Calculated results with some random noise added

Calculations on the 1NN complex of the Al vacancy with the N_O substitutional defect in theta-Al2O3 with approximate HSE06 (remark: N_O–v_Al(-3) may not be converged; N_O–v_Al(-4) may not be converged; N_O–v_Al can rearrange into a lower defect) yield a (-3/-4) level measured from the valence band maximum of 3.87 eV. With approximate HSE06, we obtain for carbon on the nitrogen site paired with a vacancy on the nitrogen site in h-BN (remark: C_N–v_N(+2) has rearranged away from the named sites) a +2/+1 thermodynamic level (from VBM) of 0.73 eV. Calculations on a vacancy on the Sr sublattice next to an empty Sr lattice site in tetragonal SrTiO3 with approximate HSE06 (remark: sensitive to the host's soft mode; the perfect host can distort, which the reference lacks; the host may rearrange around v_Sr–v_Sr(0); the host may rearrange around v_Sr–v_Sr(-1)) yield a transition level above valence band (0/-1) of 0.9 eV. With approximate HSE06, we obtain for the first-neighbour pair formed by Cl occupying one O site and substitutional Ta on the Zr site in monoclinic ZrO2 (P21/c) a ε(+4/+2) above the valence band maximum of 0.46 eV. Calculations on the nearest-neighbour configuration of the Al-on-Zr substitution and a vacant O site in HfZrO4 (Pc) (an ordered alloy) with approximate HSE06 yield a thermodynamic +1/0 level above the valence band of 4.35 eV. Calculations on a nearest-neighbor pair of a missing Si atom and an O_N substitution in β-Si3N4 with approximate HSE06 (remark: the host may rearrange around O_N–v_Si(0); the host may rearrange around O_N–v_Si(-1); O_N–v_Si can rearrange into a lower defect) yield a 0/-1 level, VBM-referenced of 1.38 eV. With approximate HSE06, we obtain for a Ca_Hf substitution next to a Cu atom at an interstitial site in monoclinic HfO2 (P21/c) a position of the +1/0 level above the VBM of 1.01 eV. Calculations on N on O's site next to Y on Hf's site in HfSiO4 (I41/amd) with approximate HSE06 yield a 0/-1 thermodynamic level (from VBM) of 2.28 eV. With approximate HSE06, we obtain for the N_O-Na_i pair in α-quartz SiO2 (remark: the host may rearrange around N_O–Na_i(-2); some electrons of N_O–Na_i(-2) may be the host's own) a thermodynamic charge transition level (0/-2) from the valence band of 7.76 eV. With approximate HSE06, we obtain for a sulfur atom occupying an oxygen site beside indium replacing a gallium atom in β-Ga2O3 a transition level above valence band (+2/0) of 1.36 eV. With approximate HSE06, we obtain for the C-on-Si substitution and Al occupying one Si site side by side in 3C-SiC a 0/-1 charge-state transition energy above the VBM of 0.41 eV. Calculations on Al replacing a Si atom next to a H interstitial in orthorhombic Si2N2O with approximate HSE06 yield a +1/0 thermodynamic level (from VBM) of 0.6 eV. Calculations on a S_O substitution beside Li on the Zn site in wurtzite ZnO (P63mc) with approximate HSE06 (remark: Li_Zn–S_O(+5) can rearrange into a lower defect; Li_Zn–S_O(+5) may not be converged; Li_Zn–S_O(+3) has rearranged away from the named sites; Li_Zn–S_O(+3) may not be converged) yield a position of the +5/+3 level above the VBM of 0.49 eV. With approximate HSE06, we obtain for a vacancy on the Al sublattice as a nearest neighbour of substitutional Ge on the Al site in wurtzite AlN a transition level above valence band (+1/0) of 1.79 eV. With approximate HSE06, we obtain for a vacancy on the oxygen site beside hafnium on the aluminum site in rhombohedral LaAlO3 a +3/+2 charge-state transition energy above the VBM of 2.4 eV.